Neural-network predictions for materials that may not exist (not simulated directly)

With ML-DFT (r2SCAN), we obtain for the (100) surface of As2GeS4 in Pnma, #62 an IP of 5.57 eV.
With ML-r²SCAN with HSE06's shift, we obtain for amorphous Hf48Zr39Y13 oxide (remark: a learned potential made the glass; this method failed a lab check) a predicted Tauc optical gap of 5.25 eV.
Calculations on Cs6SiNi3Ge2O12 in R-3m with ML-r²SCAN+U yield a formation energy per atom of -1.88 eV per atom.
Calculations on the junction between β-(In0.125Ga0.875)2O3 and β-AlIn0.5Ga0.5O3, (001) orientation, at the in-plane lattice constant of β-Al1.25Ga0.75O3 with an ML model of a dielectric-dependent hybrid with spin–orbit coupling (remark: this method failed a lab check) yield a conduction band discontinuity ΔEc (positive if higher in the second layer) of 0.25 eV.
Calculations on K4LaNp3O12 in C2/m, #12 with ML-r²SCAN+U yield a formation energy per atom of -2.96 eV per atom.
With ML-r²SCAN with HSE06 band edges, we obtain for a vacancy on the oxygen sublattice in scheelite-type CrO4Y (remark: further charges may be stable) a (+/0) thermodynamic transition level above the valence band edge of 1.61 eV.
Calculations on LiY(BH4)4 in P-42m with ML-r²SCAN+rVV10 yield a predicted Eg of 6.24 eV.
With ML-r²SCAN with HSE06 band edges, we obtain for Zr on Sn's site in ZrSnO4 in Cmmm (in the growth that favours it most) (remark: further charges may be stable) a defect formation energy with EF halfway between the VBM and CBM of 0.00 eV.
With ML-hybrid DFT (HSE06), we obtain for Pr(HCO2)3 in R3m an optical dielectric constant of 2.75.
Calculations on P42/mnm TiO2(101) on F-43m LiZnN(100), fit 2 with ML-r²SCAN+rVV10 with HSE06 band edges yield a valence band discontinuity ΔEv (positive if higher in the film) of -1.98 eV.
Calculations on the interface between RhGa and α-Ga2O3 (0001) with ML-DFT (r2SCAN) yield a specific interfacial energy of 1.51 J/m².
With ML-r²SCAN+U and HSE06, we obtain for Ba2Ca3P6S24Sc3 in P-3, #147 a low-frequency dielectric constant of 11.0.
Calculations on the (1-10) surface of Eu2Ge10O16S12 in P-1, #2 (from the bulk band edges) with ML-r²SCAN+rVV10 yield an IP of 4.93 eV.
Calculations on ordered Mg0.125Hg0.875Se0.5S0.5 in P3m1, #156 with ML-DFT (r2SCAN) yield a formation energy per atom of -0.40 eV per atom.
With ML-DFT (r2SCAN), we obtain for Ag4Ir2La6Pt21Sr3 in P1, #1 a ħω_p of 2.25 eV.
Calculations on a vacancy on the titanium sublattice in K2Ni3O7S17Ti6 in Pc, #7 with ML-r²SCAN with HSE06 band edges (remark: further charges may be stable) yield an acceptor ionization energy (0/−) of 0.54 eV.